Estimates, from a fitted model

# ML-estimated Poisson's ratio σ; ML-estimated Young's modulus [GPa]; ML-estimated thermal conductivity [W/(m K)]; ML-estimated polycrystalline shear modulus [GPa]; ML-estimated heat of formation [eV per atom]
Cr6TaErSi6C: 0.20 285 4.10 120 -0.42
RbPrS1.2Se0.8: 0.25 60 1.92 24 -2.06
Lu2Se3: 0.26 74 3.08 29 -2.02
Rh0.402Ir0.268S2: 0.22 190 8.4 79 -0.51
tetragonal Mo5CdS2 (space group I4/mcm, #140): 0.33 181 12.2 67 -0.28
C9H8N2Se5: 0.30 14.7 2.03 5.8 0.15
Ce2Nd2CaO7: 0.29 157 1.80 61 -3.72
Ho4In3Pd4: 0.34 92 14.4 33 -0.87
Si4C: 0.21 216 53 90 0.01
Ti2Nb3Cu1.63Ni0.37N3: 0.26 303 12.4 120 -1.00
CoIn: 0.32 137 25.4 52 -0.03
Ti0.3H0.7N0.96 (space group Fm-3m): 0.28 64 4.45 25 -0.45
AlInCaO4: 0.29 176 4.35 69 -2.90
NdTa2: 0.35 80 9.5 29 0.04
NbTeV: 0.27 107 6.0 42 -0.37
CrHf3Cl15: 0.25 22.1 1.05 9 -1.88